Machine-learning estimates for real and hypothetical materials (not calculations).

Rh4Zn2AgGe [P4/mmm] by ML-r2SCAN => R at λ = 633 nm 52 %